Estimated by a model fitted to DFT

[ML-predicted r2SCAN+rVV10] cubic lanthanum monosulfide (100)/rhombohedral cuprous ferrite (01-12) interface (remark: this method failed a lab check: work of separation): ideal work of separation (W_sep) = 1.17 J/m²
[ML-predicted r2SCAN+rVV10] Pnma TiSi(110) on R-3c TeO3(01-12) (remark: this method failed a lab check: work of separation): ideal work of separation (W_sep) = 6.25 J/m²
[ML-predicted r2SCAN+rVV10] Cmce KO(110) on Pnma Sb2Se3(100): ideal work of separation (W_sep) = 0.47 J/m²
[ML-predicted r2SCAN+rVV10] tetragonal hafnium dihydride (101)/orthorhombic germanium difluoride (100) interface (remark: this method failed a lab check: work of separation): ideal work of separation (W_sep) = 0.62 J/m²
[ML-predicted r2SCAN+rVV10] tetragonal zinc germanium arsenide (110)/cubic zinc selenide (110) interface: ideal work of separation (W_sep) = 1.25 J/m²
[ML-predicted r2SCAN+rVV10] Fm-3m NbC(100) on Cmcm Pd3S(111): ideal work of separation (W_sep) = 2.76 J/m²
[ML-predicted r2SCAN+rVV10] B2 HoRh(110)/cubic SrPd2(110) interface: ideal work of separation (W_sep) = 2.61 J/m²
[ML-predicted r2SCAN+rVV10] C15 LuIr2(100)/cubic germanium telluride (100) interface (remark: this method failed a lab check: work of separation): ideal work of separation (W_sep) = 2.66 J/m²
[ML-predicted r2SCAN+rVV10] orthorhombic chromium monoboride (111)/trigonal dititanium oxide (0001) interface: ideal work of separation (W_sep) = 5.42 J/m²
[ML-predicted r2SCAN+rVV10] α-Ti3AlC2(0001)/bcc chromium(111) interface: ideal work of separation (W_sep) = 3.25 J/m²
[ML-predicted r2SCAN+rVV10] tetragonal diiron boride (211)/rhombohedral HgIn(01-12) interface: ideal work of separation (W_sep) = 1.99 J/m²
[ML-predicted r2SCAN+rVV10] rhombohedral Ba2PCl(0001)/monoclinic ditellurium pentoxide (100) interface: ideal work of separation (W_sep) = 1.18 J/m²
[ML-predicted r2SCAN+rVV10] trigonal tantalum hemicarbide (01-11)/bcc lithium(110) interface: ideal work of separation (W_sep) = 2.15 J/m²
[ML-predicted r2SCAN+rVV10] α-V3S(110)/tetragonal Sr4As2O(001) interface (remark: this method failed a lab check: work of separation): ideal work of separation (W_sep) = 1.04 J/m²
[ML-predicted r2SCAN+rVV10] tetragonal zirconia(100)/rhombohedral MgPdF6(01-12) interface: ideal work of separation (W_sep) = 0.86 J/m²
[ML-predicted r2SCAN+rVV10] tetragonal Pd4Se(100)/cubic LaRu2(100) interface: ideal work of separation (W_sep) = 3.86 J/m²
[ML-predicted r2SCAN+rVV10] cubic LuPd(110)/hexagonal tantalum disilicide (0001) interface: ideal work of separation (W_sep) = 3.04 J/m²
[ML-predicted r2SCAN+rVV10] monoclinic titanium monoxide (001)/fcc gold(111) interface: ideal work of separation (W_sep) = 2.34 J/m²
[ML-predicted r2SCAN+rVV10] hexagonal niobium nitride (10-10)/β-Mo2N(100) interface: ideal work of separation (W_sep) = 3.92 J/m²
[ML-predicted r2SCAN+rVV10] R-3 BaSnF6(11-20) on I4/mmm Na2HgO2(001): ideal work of separation (W_sep) = 0.38 J/m²
[ML-predicted r2SCAN+rVV10] orthorhombic palladium disulfide (001)/cubic rubidium selenide (110) interface: ideal work of separation (W_sep) = 0.37 J/m²
[ML-predicted r2SCAN+rVV10] titanium disilicide (111) [Fddd]/tetragonal barium peroxide (001) interface (remark: this method failed a lab check: work of separation): ideal work of separation (W_sep) = 3.19 J/m²
[ML-predicted r2SCAN+rVV10] tetragonal KInTe2(100)/cubic lead selenide (111) interface: ideal work of separation (W_sep) = 0.29 J/m²
[ML-predicted r2SCAN+rVV10] Fm-3m NbN(100) on P21/c Ag2SiS3(001) (remark: this method failed a lab check: work of separation): ideal work of separation (W_sep) = 0.72 J/m²
[ML-predicted r2SCAN+rVV10] fcc thorium(111)/cubic cadmium selenide (110) interface (remark: this method failed a lab check: work of separation): ideal work of separation (W_sep) = 1.71 J/m²
[ML-predicted r2SCAN+rVV10] tetragonal scandium phosphate (100)/cubic potassium hexafluorosilicate (111) interface: ideal work of separation (W_sep) = 0.3 J/m²
[ML-predicted r2SCAN+rVV10] tetragonal BaNb4O6(001)/rhombohedral Ba2NF(10-14) interface (remark: this method failed a lab check: work of separation): ideal work of separation (W_sep) = 2.4 J/m²
[ML-predicted r2SCAN+rVV10] rhombohedral nickel(II) sulfide (11-20)/cubic copper(I) iodide (100) interface (remark: this method failed a lab check: work of separation): ideal work of separation (W_sep) = 0.53 J/m²
[ML-predicted r2SCAN+rVV10] P4/mmm MnPt(101) on Im-3m V(110): ideal work of separation (W_sep) = 4.82 J/m²
[ML-predicted r2SCAN+rVV10] hexagonal Nb4AlC3(0001)/scheelite-type hafnium germanate (103) interface (remark: this method failed a lab check: work of separation): ideal work of separation (W_sep) = 3.22 J/m²
[ML-predicted r2SCAN+rVV10] Fm-3m HfB12(100) on Pna21 MgSiN2(010) (remark: this method failed a lab check: work of separation): ideal work of separation (W_sep) = 3.73 J/m²
[ML-predicted r2SCAN+rVV10] cubic yttrium dodecaboride (110)/tetragonal Nb5Te4(100) interface: ideal work of separation (W_sep) = 1.16 J/m²